formula & space group & case & functional & remark & result \\
\hline
bilayer CaThI6 & - & - & ML-r2SCAN+rVV10 & this method failed a lab check & work of separation 0.232 J m⁻² \\
amorphous germanium-selenium (14 at.% Ge and 86 at.% Se) & - & - & an ML model of a learned potential & - & density 4.00 g/cm^3 \\
LaYMgO$_4$ & P2$_1$/c, #14 & for T = 300 K & ML-r2SCAN & - & k$_L$ (no isotope scattering) 2.92 W/m·K \\
CaZnO$_2$ & Pna2$_1$, #33 & - & ML-HSE06 & - & electronic dielectric constant 3.23 \\
antimony(III) selenide & Pnma, #62 & tellurium substitutional on antimony (Te$_{Sb}$), under the most favorable growth conditions for the defect & ML-r2SCAN+rVV10 with HSE06 band edges & further charges may be stable & E$_{form}$ (E$_F$ at midgap) 0.42 eV \\
CaCoTi$_8$(PO$_4$)$_{12}$ & R$\bar{3}$, #148 & - & ML-r2SCAN+U & - & B$_0$ 93 GPa \\
cubic zirconium dodecaboride (111)/tetragonal barium peroxide (001) & - & - & ML-r2SCAN+rVV10 & this method failed a lab check & work of separation 2.77 J m⁻² \\
Th$_5$CdGe$_4$(0001) surface & R3m, #160 & - & ML-r2SCAN+rVV10 & - & surface energy per unit area 1.20 J m⁻² \\
Sr2Zn2As3 & C2/m & Ge on As's site & ML-HSE06 & further charges may be stable & acceptor level (0/-1) above E$_v$ 0.11 eV \\
Pd$_{16}$S$_7$ & I$\bar{4}$3m, #217 & - & ML-r2SCAN & - & ΔH$_f$ -0.36 eV/atom \\
AuGaZrO$_4$ & Cm, #8 & - & ML-r2SCAN & - & estimated energy gap 1.10 eV \\
Sr$_3$GeSe & Pnma, #62 & praseodymium substitutional on strontium (Pr$_{Sr}$) & ML-HSE06 & further charges may be stable; 4f levels left out & donor level (+1/0) above E$_v$ 0.84 eV \\
cubic ruthenium monosilicide (110)/orthorhombic germanium difluoride (101) & - & - & ML-r2SCAN+rVV10 & this method failed a lab check & work of separation 0.96 J m⁻² \\
Mg$_2$MoO$_4$ & Fd$\bar{3}$m, #227 & - & ML-r2SCAN, quasi-harmonic to first order & - & mean linear thermal expansion coefficient at 300 K from r2SCAN 5.0 10⁻⁶/K \\
Be$_8$Al$_8$WSi$_7$N$_{24}$ & P1, #1 & - & ML-r2SCAN & - & B$_0$ 221 GPa \\
Fr$_2$MnF$_5$ & P$\bar{4}$2m, #111 & - & ML-r2SCAN+U & without LO-TO splitting & top zone-centre optical mode 561 1/cm \\
a-Hf$_{27.4}$Si$_{10.7}$O$_{33.4}$N$_{28.5}$ & - & - & ML-r2SCAN+rVV10 & a learned potential made the glass & E 156 GPa \\
La$_2$ZrSc$_2$NbGe$_6$ & P1, #1 & - & ML-r2SCAN & - & estimated energy gap 0.00 eV \\
YZnAsO & P4/nmm, #129 & arsenic diffusing interstitially, ion charge: 2, path: the easiest & ML-HSE06 on a learned potential's paths & - & diffusion barrier 0.51 eV \\
Mo5Ga & P-62m & - & ML-r2SCAN+rVV10 & - & estimated energy gap 0.00 eV \\
orthorhombic germanium monosulfide (001)/silicon carbide (110) (F$\bar{4}$3m) heterostructure, coincidence cell 4 & - & - & ML-r2SCAN+rVV10 with HSE06 band edges & - & valence-band offset (GeS minus SiC) 0.97 eV \\
YIrCu$_4$ & F$\bar{4}$3m, #216 & - & ML-r2SCAN & - & shear modulus 56 GPa \\
YBiO$_3$ & R3c, #161 & iron substitutional on yttrium (Fe$_{Y}$) & ML-HSE06 & further charges may be stable & donor level (+1/0) above E$_v$ 0.55 eV \\
NaScSi$_2$O$_6$ & P2$_1$/m, #11 & - & ML-PBE0 & - & ΔH$_f$ -3.01 eV/atom \\
cobalt-iron-boron metallic glass (64 at.% Co, 20 at.% Fe and 16 at.% B) & - & - & ML-r2SCAN & a learned potential made the glass & density 8.22 g/cm^3 \\
CaZn$_2$Sb$_2$ & P$\bar{3}$m1, #164 & lithium substitutional on zinc (Li$_{Zn}$) & ML-r2SCAN+rVV10 with HSE06 band edges & further charges may be stable & acceptor level (0/-1) above E$_v$ 0.01 eV \\
NaSrVF$_6$ & P312, #149 & - & ML-HSE06 & - & electronic dielectric constant 2.01 \\
β-In0.25Ga1.75O3/β-AlIn0.25Ga0.75O3 on β-Al1.5Ga0.5O3(010) & - & - & an ML model of a dielectric-dependent hybrid+SOC & this method failed a lab check & valence-band offset (β-In$_{0.25}$Ga$_{1.75}$O$_3$ minus β-AlIn$_{0.25}$Ga$_{0.75}$O$_3$) 0.08 eV \\
Mg$_2$WIr$_5$B$_2$ & P4/mbm, #127 & - & ML-LDA & - & B$_0$ 276 GPa \\
KGd(CO3)2 & P-1 & - & ML-HSE06 & - & electronic dielectric constant 2.62 \\
c-BN(110) contacted by WIr & - & - & ML-r2SCAN with HSE06 band edges & this method failed a lab check & electron Schottky barrier 3.20 eV \\
cubic VIr$_3$(100)/tetragonal Ba$_3$In$_2$O$_6$(001) contact & - & - & ML-r2SCAN+rVV10 with HSE06 band edges & this method failed a lab check & electron Schottky barrier -0.42 eV \\